Surrogate-model predictions

silicon, Ru at a site normally held by Si and a single Pd atom replacing Si side by side
functional: ML-predicted HSE06
remark: shallow levels aren't counted
0/-1 level relative to the VBM: 0.97 eV

wurtzite BeO, S on O's site next to Ti on Be's site
functional: ML-estimated HSE06
remark: shallow levels aren't counted
transition level above valence band (0/-2): 8.43 eV

rhombohedral LaAlO3 (R-3c), Ge-on-La substitution adjacent to the Ta_Al substitutional defect
functional: ML-HSE06
remark: shallow levels aren't counted
0/-1 ionization level above the VBM: 4.48 eV

polar orthorhombic HfO2, nearest-neighbour configuration of Hf occupying one O site and N occupying one O site
functional: ML-estimated HSE06
remark: shallow levels aren't counted
+5/+3 level relative to the VBM: 2.58 eV

beta-Si3N4, complex of lithium replacing a silicon atom and tin substituting for silicon
functional: ML-predicted HSE06
remark: shallow levels aren't counted
(+1/0) level measured from the valence band maximum: 0.35 eV

theta-Al2O3, F_O-Sc_Al pair
functional: ML-predicted HSE06
remark: shallow levels aren't counted
E(+1/-1) − E_VBM: 5.7 eV

3C-SiC, substitutional B on the Si site immediately neighbouring substitutional Ge on the Si site
functional: estimated HSE06
remark: shallow levels aren't counted
thermodynamic 0/-1 level above the valence band: 0.4 eV

diamond-cubic Ge (Fd-3m), substitutional K on the Ge site and Zn at a site normally held by Ge side by side
functional: ML-estimated HSE06
remark: shallow levels aren't counted
0/-1 ionization level above the VBM: 0.28 eV

fluorite CeO2, C on the O site next to substitutional Y on the Ce sublattice
functional: ML-predicted HSE06
remark: shallow levels aren't counted
thermodynamic charge transition level (+1/-1) from the valence band: 2.6 eV

SiGe, ordered as zinc blende (the real alloy is random), complex of interstitial carbon and an extra, interstitial oxygen atom
functional: ML-predicted HSE06
remark: shallow levels aren't counted
location of ε(+1/0) above the valence band edge: 0.11 eV

zinc-blende InP, nearest-neighbor pair of an extra, interstitial potassium atom and gallium at a phosphorus site
functional: ML-predicted HSE06
remark: shallow levels aren't counted
+2/+1 level relative to the VBM: 0.21 eV

β-Ga2O3, Te on the O sublattice and one Ca atom in place of a host Ga atom side by side
functional: ML-predicted HSE06
remark: shallow levels aren't counted
thermodynamic +3/+1 level above the valence band: 1.34 eV

hexagonal BN, B on the N sublattice directly beside one P atom in place of a host B atom
functional: ML-predicted HSE06
remark: shallow levels aren't counted
E(0/-1) − E_VBM: 4.28 eV

wurtzite AlN, Sc on Al's site next to Y on Al's site
functional: ML-estimated HSE06
remark: shallow levels aren't counted
ε(+1/0) above the valence band maximum: 0.17 eV

alpha-quartz SiO2, Sb on Si's site next to interstitial O
functional: ML-estimated HSE06
remark: shallow levels aren't counted
ε(0/-1) above the valence band maximum: 2.82 eV

InGaZnO4 (P2/m), O_i defect next to substitutional Mn on the Zn site, an ordered alloy
functional: ML-HSE06
remark: shallow levels aren't counted
transition level above valence band (+1/0): 1.26 eV